{"compound": "PrSmV₄", "space_group": "Cmcm", "method": "ML-r²SCAN", "hydrostatic bulk modulus [GPa]": 59}
{"compound": "La2IrPtH4", "space_group": "Amm2", "method": "ML-r²SCAN", "hydrostatic bulk modulus [GPa]": 97}
{"compound": "Ba₃Zn₄Ni₃Sn₇", "space_group": "Cccm", "method": "ML-r²SCAN", "hydrostatic bulk modulus [GPa]": 61}
{"compound": "Ca₅Rh₂", "space_group": "C2/c", "method": "ML-r²SCAN", "hydrostatic bulk modulus [GPa]": 36}
{"compound": "SrMg₂Au₂", "space_group": "I4/mmm", "method": "ML-r²SCAN", "hydrostatic bulk modulus [GPa]": 57}
{"compound": "Nb₆CoGa₃", "space_group": "Amm2", "method": "ML-r²SCAN", "hydrostatic bulk modulus [GPa]": 175}
{"compound": "Ru₃Ni₂Sn", "space_group": "P4/mmm", "method": "ML-r²SCAN", "hydrostatic bulk modulus [GPa]": 229}
{"compound": "BaFe₂", "space_group": "P3̄m1", "method": "ML-r²SCAN", "hydrostatic bulk modulus [GPa]": 28}
{"compound": "V₃Pd₅", "space_group": "P4/mmm", "method": "ML-r²SCAN", "hydrostatic bulk modulus [GPa]": 170}
{"compound": "Ga₄SnAs₂Se", "space_group": "I4̄2m", "method": "ML-r²SCAN+rVV10", "hydrostatic bulk modulus [GPa]": 61}
{"compound": "Y6Zr2Bi2Sb3", "space_group": "P4mm", "method": "ML-r²SCAN", "hydrostatic bulk modulus [GPa]": 71}
{"compound": "ZnNi₂S₃", "space_group": "P4/mmm", "method": "ML-r²SCAN+rVV10", "hydrostatic bulk modulus [GPa]": 90}
{"compound": "Ru₈As", "space_group": "I4/mmm", "method": "ML-r²SCAN", "hydrostatic bulk modulus [GPa]": 290}
{"compound": "Mg14ZnIn", "space_group": "P4/mmm", "method": "ML-r²SCAN", "hydrostatic bulk modulus [GPa]": 41}
{"compound": "LiLu₂In₂Au", "space_group": "P6̄", "method": "ML-r²SCAN", "hydrostatic bulk modulus [GPa]": 68}
{"compound": "Sc₃MoRu₂Sn₃", "space_group": "P6̄2m", "method": "ML-r²SCAN", "hydrostatic bulk modulus [GPa]": 122}